These calculated values have been blurred a little, so none is exact

* α-quartz silica, Al-S pair (Al$_{Si}$–S$_{O}$): approximate HSE06 (0/-) CTL above the VBM 3.2 eV